Estimates, from a fitted model

# ML-estimated band-gap energy [eV]
Na1.06K0.94CrO4: 2.63
Bi1.99Ca0.01Se3: 0.32
Ag8SnTe6: 0.51
H4Pb3C4Cl4O4: 4.11
InCu0.25Ag0.75GeSe4: 1.52
K2W0.9Sb0.1Cl6: 1.55
I-43m Ni4B6O13: 4.21
KTa0.92Nb0.08O3: 3.44
KSb2I3O13: 3.76
Y2MgNiO5: 3.02
In1.7Ga0.3Te5: 1.00
P63 Ga(BrO3)3: 4.84
NaGeB3O7: 5.49
Zn0.1Fe0.9O1.33: 1.96
Os0.9Ge0.1S2 (Pa-3, #205): 1.73
Lu0.7Dy0.3VO4: 3.64
SiAs2O7: 5.36
Al0.7In0.3SnAsSe: 1.08
R-3m Bi0.3In0.7SbTe3: 0.33
KSb3P2S10: 2.22
AgZnSbS3: 1.91
BeGeAs2: 1.44
Cs2SnBrCl5: 4.16
HgCBr: 3.04
Ca0.97Fe0.03O: 4.99
Ga1.97In0.03Te3: 1.13
TeP: 1.15
AgSn2F5: 3.80
BaCaZnTeO6: 4.01
CsNbTe2O7: 3.70
Li2In8GeSe15: 1.82
La0.82Y0.18H3: 2.07